crystal & symmetry & method & estimated volume deformation potential of the band gap aV [eV] \\
\hline
KScP4O12 & P21 & ML-r²SCAN & -3.42 \\